{"formula": "monolayer MoSSe (Se side down) in contact with Ta₂Se", "xc": "ML-r2SCAN+rVV10", "unrelaxed interfacial cleavage energy [J m⁻²]": 0.34}
{"formula": "monolayer Bi₂Te₃ in contact with 1T-TaS₂", "xc": "ML-r2SCAN+rVV10", "unrelaxed interfacial cleavage energy [J m⁻²]": 0.28}
{"formula": "monolayer InSe in contact with ZrTe₂", "xc": "ML-r2SCAN+rVV10", "unrelaxed interfacial cleavage energy [J m⁻²]": 0.26}
{"formula": "monolayer MoSi2N4 on Zn(0001)", "xc": "ML-r2SCAN+rVV10", "unrelaxed interfacial cleavage energy [J m⁻²]": 0.37}
{"formula": "monolayer ZrSe₂ in contact with Bi (011̄2)", "xc": "ML-r2SCAN+rVV10", "unrelaxed interfacial cleavage energy [J m⁻²]": 0.37}
{"formula": "monolayer PtTe₂ in contact with NbC (100)", "xc": "ML-r2SCAN+rVV10", "unrelaxed interfacial cleavage energy [J m⁻²]": 0.88}
{"formula": "monolayer HfSe₂ in contact with NiAl (110)", "xc": "ML-r2SCAN+rVV10", "unrelaxed interfacial cleavage energy [J m⁻²]": 0.50}
{"formula": "monolayer PdSe₂ in contact with TaS₂", "xc": "ML-r2SCAN+rVV10", "unrelaxed interfacial cleavage energy [J m⁻²]": 0.31}
{"formula": "monolayer Bi₂Te₃ in contact with AuAl₂ (111)", "xc": "ML-r2SCAN+rVV10", "unrelaxed interfacial cleavage energy [J m⁻²]": 0.73}
{"formula": "monolayer antimonene on Pb(100)", "xc": "ML-r2SCAN+rVV10", "unrelaxed interfacial cleavage energy [J m⁻²]": 0.38}
{"formula": "monolayer MoS2 on TiN(100)", "xc": "ML-r2SCAN+rVV10", "unrelaxed interfacial cleavage energy [J m⁻²]": 0.78}
{"formula": "monolayer SnS₂ in contact with Zn (0001)", "xc": "ML-r2SCAN+rVV10", "unrelaxed interfacial cleavage energy [J m⁻²]": 0.52}
{"formula": "monolayer InSe in contact with HfTe₂", "xc": "ML-r2SCAN+rVV10", "unrelaxed interfacial cleavage energy [J m⁻²]": 0.26}
{"formula": "monolayer SnS on Hf(0001)", "xc": "ML-r2SCAN+rVV10", "unrelaxed interfacial cleavage energy [J m⁻²]": 4.50}
{"formula": "monolayer BiOCl in contact with TaN (110)", "xc": "ML-r2SCAN+rVV10", "unrelaxed interfacial cleavage energy [J m⁻²]": 2.50}
{"formula": "monolayer α-In2Se3 (tetrahedral In down) on Mo(110)", "xc": "ML-r2SCAN+rVV10", "unrelaxed interfacial cleavage energy [J m⁻²]": 5.17}
{"formula": "monolayer arsenene in contact with NbC (100)", "xc": "ML-r2SCAN+rVV10", "unrelaxed interfacial cleavage energy [J m⁻²]": 0.82}
{"formula": "monolayer SnSe₂ in contact with WSi₂ (110)", "xc": "ML-r2SCAN+rVV10", "unrelaxed interfacial cleavage energy [J m⁻²]": 2.58}
{"formula": "monolayer WSi2N4 on PdTe2", "xc": "ML-r2SCAN+rVV10", "unrelaxed interfacial cleavage energy [J m⁻²]": 0.27}
{"formula": "monolayer MoSi2N4 on WSi2(110)", "xc": "ML-r2SCAN+rVV10", "unrelaxed interfacial cleavage energy [J m⁻²]": 0.39}
{"formula": "monolayer HfSe2 on HfSiS", "xc": "ML-r2SCAN+rVV10", "unrelaxed interfacial cleavage energy [J m⁻²]": 0.27}
{"formula": "monolayer ZrSe₂ in contact with Cu (111)", "xc": "ML-r2SCAN+rVV10", "unrelaxed interfacial cleavage energy [J m⁻²]": 1.04}
{"formula": "monolayer ZrSe₃ in contact with ZrN (100)", "xc": "ML-r2SCAN+rVV10", "unrelaxed interfacial cleavage energy [J m⁻²]": 2.37}
{"formula": "monolayer MoTe₂ in contact with HfTe₂", "xc": "ML-r2SCAN+rVV10", "unrelaxed interfacial cleavage energy [J m⁻²]": 0.27}
{"formula": "monolayer MoSSe (S side down) in contact with HfSiS", "xc": "ML-r2SCAN+rVV10", "unrelaxed interfacial cleavage energy [J m⁻²]": 0.30}
{"formula": "monolayer BiOCl in contact with PtTe", "xc": "ML-r2SCAN+rVV10", "unrelaxed interfacial cleavage energy [J m⁻²]": 0.23}
{"formula": "monolayer MoSi₂N₄ in contact with Td-MoTe₂", "xc": "ML-r2SCAN+rVV10", "unrelaxed interfacial cleavage energy [J m⁻²]": 0.27}
{"formula": "monolayer PbI₂ in contact with VS₂", "xc": "ML-r2SCAN+rVV10", "unrelaxed interfacial cleavage energy [J m⁻²]": 0.21}
{"formula": "monolayer ZrS2 on TiSe2", "xc": "ML-r2SCAN+rVV10", "unrelaxed interfacial cleavage energy [J m⁻²]": 0.26}
{"formula": "monolayer MoSi₂N₄ in contact with NbN (100)", "xc": "ML-r2SCAN+rVV10", "unrelaxed interfacial cleavage energy [J m⁻²]": 0.66}
{"formula": "monolayer WSSe (S side down) in contact with Zn (0001)", "xc": "ML-r2SCAN+rVV10", "unrelaxed interfacial cleavage energy [J m⁻²]": 0.45}